# Values estimated by a neural network for real and hypothetical materials

formula; symmetry; functional; E_surf [J m-2]
Cu3AuZn2 (010) surface; C2/c; ML-r²SCAN; 1.28